* Na2Sr2CdPt (P63/mmc), (10-10) surface: ML-r2SCAN+rVV10 specific surface energy 0.39 J m⁻²
* W2FeMn3B4 (Amm2): ML-r2SCAN modulus of rigidity 187 GPa
* Si₁₅H₈N₂O₄ (#115): ML-r2SCAN+rVV10 CBM effective mass 0.73 mₑ
* VFeNi₂O₆ (#10): ML-r2SCAN+U and HSE06 low-frequency dielectric constant 18.2